Surrogate-model predictions:

strontium hafnate/yttrium scandate on BaSnO3(001) by an ML model of a dielectric-dependent hybrid + spin-orbit coupling (remark: this method failed a lab check) -> valence band offset of SrHfO3 with respect to YScO3 -0.64 eV
sodium tantalate/lead zirconate on SrTiO3(001) by an ML model of a dielectric-dependent hybrid + spin-orbit coupling (remark: this method failed a lab check) -> valence band offset of NaTaO3 with respect to PbZrO3 -1.18 eV
β-AlGaO3/β-Al0.75In0.5Ga0.75O3 on β-Al1.25In0.5Ga0.25O3(001) by an ML model of a dielectric-dependent hybrid + spin-orbit coupling (remark: this method failed a lab check) -> valence band offset of β-AlGaO3 with respect to β-Al0.75In0.5Ga0.75O3 -0.19 eV
calcium stannate/Ba0.5Pb0.5SnO3 on LaInO3(001) by an ML model of a dielectric-dependent hybrid + spin-orbit coupling (remark: this method failed a lab check) -> valence band offset of CaSnO3 with respect to Ba0.5Pb0.5SnO3 -0.62 eV
BiScO3/Sr0.5Pb0.5Sn0.5Ge0.5O3 on KTa0.5Sb0.5O3(001) by an ML model of a dielectric-dependent hybrid + spin-orbit coupling (remark: this method failed a lab check) -> valence band offset of BiScO3 with respect to Sr0.5Pb0.5Sn0.5Ge0.5O3 0.36 eV
β-Ga2O3/β-Al0.25Ga1.75O3 on β-Al1.25Ga0.75O3(001) by an ML model of a dielectric-dependent hybrid + spin-orbit coupling (remark: this method failed a lab check) -> valence band offset of β-Ga2O3 with respect to β-Al0.25Ga1.75O3 0.00 eV
silver niobate/BiGa0.5Lu0.5O3 on PrScO3(001) by an ML model of a dielectric-dependent hybrid + spin-orbit coupling (remark: this method failed a lab check) -> valence band offset of AgNbO3 with respect to BiGa0.5Lu0.5O3 -0.07 eV
lanthanum indate/LaGa0.25Sc0.75O3 on Ba0.5Pb0.5TiO3(001) by an ML model of a dielectric-dependent hybrid + spin-orbit coupling (remark: this method failed a lab check) -> valence band offset of LaInO3 with respect to LaGa0.25Sc0.75O3 0.22 eV
YLuO3/KTa0.5Sb0.5O3 on Ba0.5Pb0.5Hf0.25Sn0.75O3(001) by an ML model of a dielectric-dependent hybrid + spin-orbit coupling (remark: this method failed a lab check) -> valence band offset of YLuO3 with respect to KTa0.5Sb0.5O3 0.53 eV
lanthanum scandate/Sr0.5Ca0.5Zr0.5Ti0.5O3 on PrScO3(001) by an ML model of a dielectric-dependent hybrid + spin-orbit coupling (remark: this method failed a lab check) -> valence band offset of LaScO3 with respect to Sr0.5Ca0.5Zr0.5Ti0.5O3 0.21 eV
β-Al0.75Ga1.25O3/β-Al0.25In0.5Ga1.25O3 on β-Ga2O3(001) by an ML model of a dielectric-dependent hybrid + spin-orbit coupling (remark: this method failed a lab check) -> valence band offset of β-Al0.75Ga1.25O3 with respect to β-Al0.25In0.5Ga1.25O3 -0.24 eV
β-Al0.75In0.5Ga0.75O3/β-Al1.25In0.5Ga0.25O3 on β-AlIn0.25Ga0.75O3(−201) by an ML model of a dielectric-dependent hybrid + spin-orbit coupling (remark: this method failed a lab check) -> valence band offset of β-Al0.75In0.5Ga0.75O3 with respect to β-Al1.25In0.5Ga0.25O3 0.20 eV
β-InScO3/β-Al1.5In0.5O3 on β-Al0.75Ga1.25O3(010) by an ML model of a dielectric-dependent hybrid + spin-orbit coupling (remark: this method failed a lab check) -> valence band offset of β-InScO3 with respect to β-Al1.5In0.5O3 0.55 eV
Ba0.5Pb0.5Hf0.75Ti0.25O3/Ba0.5Ca0.5Zr0.25Hf0.75O3 on Ba0.5Pb0.5Sn0.5Ti0.5O3(001) by an ML model of a dielectric-dependent hybrid + spin-orbit coupling (remark: this method failed a lab check) -> valence band offset of Ba0.5Pb0.5Hf0.75Ti0.25O3 with respect to Ba0.5Ca0.5Zr0.25Hf0.75O3 0.96 eV
KTa0.5Nb0.5O3/lead titanate on LaScO3(001) by an ML model of a dielectric-dependent hybrid + spin-orbit coupling (remark: this method failed a lab check) -> valence band offset of KTa0.5Nb0.5O3 with respect to PbTiO3 -0.92 eV
lead zirconate/sodium antimonate on SrTiO3(001) by an ML model of a dielectric-dependent hybrid + spin-orbit coupling (remark: this method failed a lab check) -> valence band offset of PbZrO3 with respect to NaSbO3 1.73 eV
β-Al0.75Ga1.25O3/β-AlGaO3 on β-AlIn0.25Ga0.75O3(001) by an ML model of a dielectric-dependent hybrid + spin-orbit coupling (remark: this method failed a lab check) -> valence band offset of β-Al0.75Ga1.25O3 with respect to β-AlGaO3 0.06 eV
β-Al0.75Ga1.25O3/β-Al1.25Ga0.75O3 on β-Al0.5Ga1.5O3(−201) by an ML model of a dielectric-dependent hybrid + spin-orbit coupling (remark: this method failed a lab check) -> valence band offset of β-Al0.75Ga1.25O3 with respect to β-Al1.25Ga0.75O3 0.17 eV
β-Al0.75In0.25GaO3/β-Al1.25In0.25Ga0.5O3 on β-Ga2O3(010) by an ML model of a dielectric-dependent hybrid + spin-orbit coupling (remark: this method failed a lab check) -> valence band offset of β-Al0.75In0.25GaO3 with respect to β-Al1.25In0.25Ga0.5O3 0.15 eV
Ba0.5Sr0.5HfO3/lead zirconate on SrHf0.25Ti0.75O3(001) by an ML model of a dielectric-dependent hybrid + spin-orbit coupling (remark: this method failed a lab check) -> valence band offset of Ba0.5Sr0.5HfO3 with respect to PbZrO3 -1.25 eV
LaGa0.75Sc0.25O3/LaGa0.5Sc0.5O3 on KTa0.5Sb0.5O3(001) by an ML model of a dielectric-dependent hybrid + spin-orbit coupling (remark: this method failed a lab check) -> valence band offset of LaGa0.75Sc0.25O3 with respect to LaGa0.5Sc0.5O3 0.03 eV
silver niobate/potassium tantalate on SrHfO3(001) by an ML model of a dielectric-dependent hybrid + spin-orbit coupling (remark: this method failed a lab check) -> valence band offset of AgNbO3 with respect to KTaO3 0.67 eV
NaTa0.25Nb0.75O3/lanthanum scandate on BaTi0.25Ge0.75O3(001) by an ML model of a dielectric-dependent hybrid + spin-orbit coupling (remark: this method failed a lab check) -> valence band offset of NaTa0.25Nb0.75O3 with respect to LaScO3 -0.01 eV
silver niobate/KNb0.5Sb0.5O3 on LaGaO3(001) by an ML model of a dielectric-dependent hybrid + spin-orbit coupling (remark: this method failed a lab check) -> valence band offset of AgNbO3 with respect to KNb0.5Sb0.5O3 1.37 eV